Machine-learning estimates, not calculations

Within ML-HSE06, a complex of a vacancy left by a missing Si atom and the F_i defect at nearest-neighbour separation in α-quartz SiO2 is found to have a E_B (neutral) of 2.23 eV. Substitutional As on the Ga site with a single F interstitial as its nearest neighbour in wurtzite GaN was studied in ML-predicted HSE06, where its fixed-charge binding energy (q = +1) equals 1.1 eV. One Zr atom in place of a host Ga atom directly beside a single Cu interstitial in zinc-blende GaAs was studied in ML-HSE06, where its binding energy for Zr_Ga(+1) + Cu_i(-1) → Zr_Ga–Cu_i(0) equals 0.69 eV. A nearest-neighbor pair of a F_O substitution and an As_O substitution in alpha-Al2O3 was studied in ML-predicted HSE06, where its association energy for As_O(+3) + F_O(+1) → As_O–F_O(+4) equals -0.67 eV. An arsenic atom occupying a zinc site paired with an extra, interstitial cobalt atom in crystalline InGaZnO4, with Ga and Zn ordered in rows was studied in ML-estimated HSE06, where its binding energy in the neutral charge state equals 0.02 eV. Substitutional As on the Si sublattice paired with Sc replacing a C atom in 4H-SiC was studied in ML-estimated HSE06, where its binding energy (attraction positive) for As_Si(+1) + Sc_C(+2) → As_Si–Sc_C(+3) equals -0.17 eV. Within ML-estimated HSE06, F at an interstitial site and the Na-on-In substitution side by side in bixbyite In2O3 [Ia-3] is found to have a stabilization energy of the pair in Na_In(0) + F_i(0) → Na_In–F_i(0) of 1.17 eV. Within ML-HSE06, substitutional Re on the Hf site next to one Si atom in place of a host Hf atom in polar orthorhombic HfO2 is found to have a charge-neutral pair binding energy of 0.14 eV. Within ML-estimated HSE06, interstitial Cl directly beside one Mg atom in place of a host Zr atom in monoclinic ZrO2 [P21/c] is found to have a binding energy (positive if they attract) (Fermi level at the conduction band's bottom) of 0.35 eV. An Y atom occupying a Ge site beside Nb at a Ge site in α-quartz GeO2 [P3121] was studied in ML-HSE06, where its binding energy (positive if they attract) (Nb_Ge(+1) + Y_Ge(0) → Nb_Ge–Y_Ge(+1)) equals 0.61 eV. A complex of the Li_Ga substitutional defect and an interstitial Ga atom at nearest-neighbour separation in β-Ga2O3 was studied in surrogate HSE06, where its pair binding energy at total charge +1 equals 4.16 eV. The La_Ga-H_i pair in 3C-GaP was studied in surrogate HSE06, where its equilibrium binding energy at mid-gap equals 0.46 eV.